Values estimated by a neural network for materials that may not exist (not simulated directly)

We ran ML-PBE0 on Y2Lu4Cd3O12 (Cmcm, #63) (remark: without LO-TO splitting) and found that its top optical phonon is 652 cm-1.
We ran ML-r2SCAN on Np2O2BrCl (P-1, #2) (remark: without LO-TO splitting) and found that its top optical phonon is 486 cm-1.
When Ca2AgO3 (P-1, #2) is calculated with ML-r2SCAN (remark: without LO-TO splitting), the top optical phonon is 523 cm-1.
When Tl2SCl6 (Fm-3m, #225) is calculated with ML-HSEsol (remark: without LO-TO splitting), the top optical phonon is 366 cm-1.
When Zr3Ni4Sb2As2 (I-42m, #121) is calculated with ML-r2SCAN+rVV10 (remark: without LO-TO splitting), the top optical phonon is 264 cm-1.
We ran ML-r2SCAN on InMnZnAs2 (P3m1) (remark: without LO-TO splitting) and found that its top optical phonon is 216 cm-1.
When Nb3CrMoN6 (P6_3/mcm, #193) is calculated with ML-r2SCAN (remark: without LO-TO splitting), the top optical phonon is 689 cm-1.
We ran ML-r2SCAN on NaVO3 (sodium metavanadate) (P2_1, #4) (remark: without LO-TO splitting) and found that its top optical phonon is 997 cm-1.
When LaNb3CuO10 (P-1, #2) is calculated with ML-r2SCAN (remark: without LO-TO splitting), the top optical phonon is 864 cm-1.
We ran ML-r2SCAN on Na5V2N5 (C2/m) (remark: without LO-TO splitting) and found that its top optical phonon is 939 cm-1.
When MgGeF6 (magnesium hexafluorogermanate) (R-3, #148) is calculated with ML-r2SCAN (remark: without LO-TO splitting), the top optical phonon is 652 cm-1.
We ran ML-r2SCAN+rVV10 on Na2MgZn2Se4 (C2/m, #12) (remark: without LO-TO splitting) and found that its top optical phonon is 285 cm-1.
When YF3 (C2/c) is calculated with ML-r2SCAN+U (remark: without LO-TO splitting), the top optical phonon is 484 cm-1.
When B7RhTiO8 (Amm2, #38) is calculated with ML-r2SCAN (remark: without LO-TO splitting), the top optical phonon is 1365 cm-1.
When Cs3PO4 (cesium phosphate) (Pnma, #62) is calculated with ML-r2SCAN+U (remark: without LO-TO splitting), the top optical phonon is 1010 cm-1.
When Ti2InGaSb2O12 (P2/m, #10) is calculated with ML-r2SCAN+U (remark: without LO-TO splitting), the top optical phonon is 806 cm-1.